{"compound": "junction between BaSnO₃ and Ba₀.₅Sr₀.₅ZrO₃ on LaInO₃(001)", "method": "an ML model of a dielectric-dependent hybrid+SOC", "remark": "this method failed a lab check", "electron barrier from the first layer into the second [eV]": 2.61}
{"compound": "Sr0.5Pb0.5TiO3/Y0.5Bi0.5ScO3 on NdScO3(001)", "method": "an ML model of a dielectric-dependent hybrid+SOC", "remark": "this method failed a lab check", "electron barrier from the first layer into the second [eV]": 1.44}
{"compound": "junction between β-(Al₀.₁₂₅In₀.₈₇₅)₂O₃ and β-Al₁.₂₅In₀.₂₅Ga₀.₅O₃ on β-Ga₂O₃(001)", "method": "an ML model of a dielectric-dependent hybrid+SOC", "remark": "this method failed a lab check", "electron barrier from the first layer into the second [eV]": 1.43}
{"compound": "junction between β-(In₀.₁₂₅Ga₀.₈₇₅)₂O₃ and β-(Al₀.₆₂₅Ga₀.₃₇₅)₂O₃ on β-Al₀.₇₅In₀.₂₅GaO₃(−201)", "method": "an ML model of a dielectric-dependent hybrid+SOC", "remark": "this method failed a lab check", "electron barrier from the first layer into the second [eV]": 1.05}
{"compound": "junction between Y₀.₅Bi₀.₅GaO₃ and Ba₀.₅Ca₀.₅HfO₃ on SrTiO₃(001)", "method": "an ML model of a dielectric-dependent hybrid+SOC", "remark": "this method failed a lab check", "electron barrier from the first layer into the second [eV]": 0.42}
{"compound": "junction between PbTiO₃ and PbSnO₃ on YInO₃(001)", "method": "an ML model of a dielectric-dependent hybrid+SOC", "remark": "this method failed a lab check", "electron barrier from the first layer into the second [eV]": 0.21}
{"compound": "β-Al0.5In0.5GaO3/β-Al0.25Ga1.75O3 on β-In0.5Ga1.5O3(010)", "method": "an ML model of a dielectric-dependent hybrid+SOC", "remark": "this method failed a lab check", "electron barrier from the first layer into the second [eV]": 0.16}
{"compound": "junction between NaTaO₃ and LaScO₃ on KTaO₃(001)", "method": "an ML model of a dielectric-dependent hybrid+SOC", "remark": "this method failed a lab check", "electron barrier from the first layer into the second [eV]": 2.27}
{"compound": "junction between BaSnO₃ and SrZr₀.₅Hf₀.₅O₃ on KSbO₃(001)", "method": "an ML model of a dielectric-dependent hybrid+SOC", "remark": "this method failed a lab check", "electron barrier from the first layer into the second [eV]": 2.51}
{"compound": "junction between PbTiO₃ and LaAl₀.₇₅Sc₀.₂₅O₃ on LSAT(001)", "method": "an ML model of a dielectric-dependent hybrid+SOC", "remark": "this method failed a lab check", "electron barrier from the first layer into the second [eV]": 2.45}
{"compound": "junction between LaSc₀.₅In₀.₅O₃ and Ba₀.₅Ca₀.₅ZrO₃ on Ba₀.₅Ca₀.₅ZrO₃(001)", "method": "an ML model of a dielectric-dependent hybrid+SOC", "remark": "this method failed a lab check", "electron barrier from the first layer into the second [eV]": -1.28}
{"compound": "β-AlGaO3/β-Ga2O3 on β-Al1.5In0.25Ga0.25O3(001)", "method": "an ML model of a dielectric-dependent hybrid+SOC", "remark": "this method failed a lab check", "electron barrier from the first layer into the second [eV]": -0.97}
{"compound": "junction between Ba₀.₅Sr₀.₅TiO₃ and KTa₀.₂₅Nb₀.₇₅O₃ on LSAT(001)", "method": "an ML model of a dielectric-dependent hybrid+SOC", "remark": "this method failed a lab check", "electron barrier from the first layer into the second [eV]": -0.58}
{"compound": "junction between PbHf₀.₅Sn₀.₅O₃ and PbHfO₃ on KTaO₃(001)", "method": "an ML model of a dielectric-dependent hybrid+SOC", "remark": "this method failed a lab check", "electron barrier from the first layer into the second [eV]": 0.01}
{"compound": "junction between β-Al₁.₂₅In₀.₅Ga₀.₂₅O₃ and β-Ga₂O₃ on β-Al₀.₅Ga₁.₅O₃(010)", "method": "an ML model of a dielectric-dependent hybrid+SOC", "remark": "this method failed a lab check", "electron barrier from the first layer into the second [eV]": -0.36}
{"compound": "β-Al1.25Ga0.75O3/β-In0.5Ga1.5O3 on β-In0.25Ga1.75O3(001)", "method": "an ML model of a dielectric-dependent hybrid+SOC", "remark": "this method failed a lab check", "electron barrier from the first layer into the second [eV]": -1.28}